Estimates for ideal, clean interfaces

hexagonal Pr (0001)/B2 PrHg (111) interface
functional: ML-estimated r²SCAN+rVV10
ideal work of separation: 1.86 J/m²